Estimates, from a fitted model

# ML-estimated lattice constant [Angstrom]; ML-estimated thermal conductivity [W/(m K)]
RhNi$_{8}$Te$_{8}$ [Fm$\bar{3}$m, no. 225] is 6.8 11.2
La3Te(ClO2)3 [P63/m] is 9.3 1.59
TbRh3Mo [Pm-3m] is 4.09 16.7
Ca$_{3}$Bi$_{0.6}$Pb$_{0.4}$N [Pm$\bar{3}$m, no. 221] is 5.19 1.70
ZnBrF [P4/nmm, no. 129] is 4.05 2.06
TeCdBaO [P4/nmm, no. 129] is 4.59 1.49
Pd$_{13}$Y [Fm$\bar{3}$c, no. 226] is 7.6 41.1
TbInSe2 [Fm-3m] is 4.52 1.09